## In0.3125Al0.6875As0.6875Sb0.3125/In0.625Ga0.375As on GaSb(110)
ML-HSE06 + SOC results
remark: this method failed a lab check
Ec(In0.625Ga0.375As) - Ec(In0.3125Al0.6875As0.6875Sb0.3125): -0.91 eV

## AlAs1−xPx (x = 0.6875)–InxAl1−xAs (x = 0.25) heterointerface, coherently strained to (001)-oriented GaAs0.4375P0.5625
ML-HSE06 + SOC results
remark: this method failed a lab check
Ec(In0.25Al0.75As) - Ec(AlAs0.3125P0.6875): 0.16 eV

## Al0.4375Ga0.5625As0.9375Sb0.0625–AlxGa1−xAs (x = 0.0625) heterointerface, coherently strained to (001)-oriented Si0.5Ge0.5
ML-HSE06 + SOC results
remark: this method failed a lab check
Ec(Al0.0625Ga0.9375As) - Ec(Al0.4375Ga0.5625As0.9375Sb0.0625): -0.18 eV

## Si–Si0.15625Ge0.75Sn0.09375 heterointerface, coherently strained to (110)-oriented Si
ML-HSE06 + SOC results
remark: this method failed a lab check
Ec(Si0.15625Ge0.75Sn0.09375) - Ec(Si): -0.07 eV

## In0.625Ga0.375As0.0625P0.9375–AlAs heterointerface, coherently strained to (001)-oriented InP
ML-HSE06 + SOC results
remark: this method failed a lab check
Ec(AlAs) - Ec(In0.625Ga0.375As0.0625P0.9375): 0.25 eV

## MgS1−xSex (x = 0.5)–AlxGa1−xSb (x = 0.625) heterointerface, coherently strained to (001)-oriented ZnSe
ML-HSE06 + SOC results
remark: this method failed a lab check
Ec(Al0.625Ga0.375Sb) - Ec(MgS0.5Se0.5): -0.19 eV

## InxGa1−xAs (x = 0.375)–InxGa1−xP (x = 0.3125) heterointerface, coherently strained to (110)-oriented GaP
ML-HSE06 + SOC results
remark: this method failed a lab check
Ec(In0.3125Ga0.6875P) - Ec(In0.375Ga0.625As): 0.45 eV

## GaAs0.8125P0.1875/ZnS0.4375Se0.5625 on Ge(110)
ML-HSE06 + SOC results
remark: this method failed a lab check
Ec(ZnS0.4375Se0.5625) - Ec(GaAs0.8125P0.1875): -0.05 eV

## InAs1−xPx (x = 0.625)–InxAl1−xSb (x = 0.0625) heterointerface, coherently strained to (001)-oriented InP
ML-HSE06 + SOC results
remark: this method failed a lab check
Ec(In0.0625Al0.9375Sb) - Ec(InAs0.375P0.625): 0.74 eV

## HgxZn1−xS (x = 0.625)–GaAs heterointerface, coherently strained to (110)-oriented GaAs
ML-HSE06 + SOC results
remark: this method failed a lab check
Ec(GaAs) - Ec(Hg0.625Zn0.375S): 0.90 eV

## GaSb/CdTe on AlSb(001)
ML-HSE06 + SOC results
remark: this method failed a lab check
Ec(CdTe) - Ec(GaSb): 0.15 eV

## In0.125Al0.5625Ga0.3125N–InxAl1−xN (x = 0.3125) heterointerface, coherently strained to (0001)-oriented ZnO
ML-HSE06 + SOC results
remark: this method failed a lab check
Ec(In0.3125Al0.6875N) - Ec(In0.125Al0.5625Ga0.3125N): -0.40 eV

## In0.6875Al0.3125As0.5625Sb0.4375–InxGa1−xSb (x = 0.3125) heterointerface, coherently strained to (110)-oriented GaSb
ML-HSE06 + SOC results
remark: this method failed a lab check
Ec(In0.3125Ga0.6875Sb) - Ec(In0.6875Al0.3125As0.5625Sb0.4375): 0.25 eV

## Al0.0625Ga0.9375As0.625P0.375–Zn0.3125Cd0.6875S0.9375Se0.0625 heterointerface, coherently strained to (001)-oriented GaAs
ML-HSE06 + SOC results
remark: this method failed a lab check
Ec(Zn0.3125Cd0.6875S0.9375Se0.0625) - Ec(Al0.0625Ga0.9375As0.625P0.375): -0.64 eV

## ZnSe–In0.5625Ga0.4375As0.625P0.375 heterointerface, coherently strained to (001)-oriented GaAs
ML-HSE06 + SOC results
remark: this method failed a lab check
Ec(In0.5625Ga0.4375As0.625P0.375) - Ec(ZnSe): -0.35 eV

## In0.0625Al0.8125Ga0.125P–AlP heterointerface, coherently strained to (001)-oriented AlP
ML-HSE06 + SOC results
remark: this method failed a lab check
Ec(AlP) - Ec(In0.0625Al0.8125Ga0.125P): -0.11 eV